The numbers that follow are not calculations or measurements: all are machine-learned estimates of what the specified method would give. Some random noise has been added.

The interfacial work of separation (both surfaces relaxed, impurity retained by the one that binds it more strongly) for Mo2C(111) coated with Ag(001), with Cr impurities at 7.1e14 cm⁻² at the boundary (remark: not checked against measurements), according to ML-predicted DFT-r2SCAN, is 2.5 J/m^2.
The short answer is that the ML-predicted DFT-HSE06 pairing energy (> 0 is attractive) for neutral pair from neutral constituents for Au on Ge's site next to Ti on Ge's site in diamond-cubic Ge (Fd-3m) is 0.26 eV.
In the ML-predicted DFT-HSE06 description of a complex of an interstitial C atom and a vanadium-for-Ga substitution in zinc-blende GaAs, the binding energy (positive if they attract) (between neutral defects) is 2.5 eV.
The ML-predicted DFT-HSE06 value of the binding energy (positive if they attract) (between neutral defects) for Br on P's site next to W on Ga's site in zinc-blende GaP (F-43m) is -0.03 eV.
[ML-predicted DFT-r2SCAN] The interfacial segregation energy (energy at the preferred interface site, taking the semiconductor interior as zero) for Ag at an interstitial site at the interface of Si(110) with an overlayer of Ga (remark: an idealized interface) is -2.5 eV.
The ML-predicted DFT-r2SCAN result for the relaxed film-substrate work of separation of Zn(0001) bonded to SrMoO4(001) with C at a dose of 3.4e14 cm^-2 in between (remark: not checked against measurements) is 0.11 J/m^2.
If you need the interface segregation energy for one As atom in place of a host Ge atom where Er5Si3 meets Ge(111) (remark: an idealized interface), ML-predicted DFT-r2SCAN gives -2.15 eV.
Note on substitutional Bi on the Si site at the interface of ZrO1.71N0.19 on SiGe3(001) (remark: an idealized interface; a learned potential made the glass): dopant segregation energy with ML-predicted DFT-r2SCAN is -1.54 eV.
For the relaxed separation work for Ag(001) bonded to Si-terminated V3Si(111) with 1.2e15 atoms/cm² of O in between (remark: this method has passed no lab check, and failed one on pairs that react), the ML-predicted r2SCAN+rVV10 value is about 1.0 J/m^2.
